Estimates, from a fitted model

For each compound: ML-estimated highest Raman-active frequency [cm⁻¹]; ML-estimated incompressibility [GPa]
SrSn(GeO<sub>3</sub>)<sub>3</sub> (space group No. 188) = 920 103
Pb0.98Sn0.02I2 = 110 15.1
InSbO4 = 800 194
Ca<sub>10</sub>Mn<sub>6</sub>Sb<sub>13</sub> = 230 39.4
Mg<sub>0.994</sub>Cr<sub>0.21</sub>Al<sub>0.003</sub>O<sub>5.791</sub> = 1300 29.7
Na<sub>4</sub>La<sub>4</sub>Sn<sub>7</sub>Te<sub>20</sub>S = 230 26.7
Sr<sub>2.5</sub>Ba<sub>0.5</sub>P<sub>2</sub>O<sub>8</sub> = 1100 88
Tb<sub>2</sub>Mo<sub>2</sub>C<sub>3</sub> = 790 158
Rb2Cu(MoO4)2 = 970 32.7
Er6CrPt2 = 190 70
Mg2As1.81P0.19O7 = 1100 107
CuO<sub>2</sub>V = 720 154
N<sub>2</sub>S<sub>3</sub>Yb<sub>4</sub> = 460 89
BaTl<sub>2</sub>Te<sub>4</sub> = 170 22.1
TaSN = 690 114
TiFeBiCaO6 = 740 139
Ba<sub>2</sub>NbO<sub>3</sub>N = 680 93
ScNbCu2O6 = 820 115
Na0.75K0.25F = 280 42.6
Nd<sub>5</sub>V<sub>2</sub>O<sub>12</sub> = 780 129
K<sub>7</sub>Mn<sub>3</sub>AuCl<sub>16</sub> = 360 16.8
V20Rh8O19 = 550 197
Sc6Zn6Cd2Se8S9 = 380 61
Yb<sub>2</sub>AlSbO<sub>7</sub> = 820 192